tetragonal Au<sub>2</sub>NaCsO<sub>4</sub> (I4/m)
functional: ML-DFT-HSE06
estimated electronic band gap: 3.13 eV

trigonal ZrCo<sub>2</sub>Ca<sub>3</sub>O<sub>8</sub> (P-3m1)
functional: ML-DFT-HSE06
estimated electronic band gap: 3.06 eV

monoclinic EuCl<sub>3</sub>·6H<sub>2</sub>O (P2/c)
functional: ML-DFT-HSE06
estimated electronic band gap: 2.84 eV

LiBaMnRuO6 (F-43m)
functional: ML-DFT-HSE06
estimated electronic band gap: 1.38 eV

trigonal Er<sub>2</sub>ZnTe<sub>4</sub> (P-3m1)
functional: ML-HSEsol
remark: 4f levels left out
estimated electronic band gap: 1.29 eV

CsFeW2O8 (P-3m1)
functional: ML-DFT-HSE06
estimated electronic band gap: 4.15 eV

tetragonal Ga<sub>2</sub>PoSe<sub>2</sub> (I4<sub>1</sub>md)
functional: ML-DFT-HSE06
estimated electronic band gap: 2.22 eV

monoclinic AcTeO<sub>4</sub> (C2/c)
functional: ML-DFT-HSE06
estimated electronic band gap: 1.11 eV

orthorhombic Zn(C<sub>2</sub>H<sub>5</sub>Cl<sub>5</sub>)(CO<sub>3</sub>) (Pna2<sub>1</sub>)
functional: an ML model of an optimally tuned hybrid with spin-orbit coupling
estimated electronic band gap: 8.42 eV

monoclinic IrSnZnPbSbO<sub>8</sub> (P2)
functional: ML-DFT-HSE06
estimated electronic band gap: 1.93 eV

tetragonal CuZn<sub>19</sub>TlSe<sub>4</sub>S<sub>17</sub> (I-42m)
functional: ML-DFT-HSE06
estimated electronic band gap: 1.60 eV

orthorhombic RbSbS<sub>3</sub> (Pbcm)
functional: ML-DFT-HSE06
estimated electronic band gap: 2.35 eV

cubic GaRuCo<sub>2</sub> (Fm-3m)
functional: ML-DFT-HSE06
estimated electronic band gap: 0.00 eV

trigonal CoNiB<sub>2</sub>IrRu (P3m1)
functional: ML-DFT-HSE06
estimated electronic band gap: 0.00 eV

triclinic Mo<sub>2</sub>BiCr<sub>2</sub>Cs<sub>5</sub>O<sub>16</sub> (P-1)
functional: ML-GW (G0W0 from r2SCAN)
estimated electronic band gap: 5.11 eV

Sc6AuP2Se3 (C2/m)
functional: ML-DFT-HSE06
estimated electronic band gap: 0.00 eV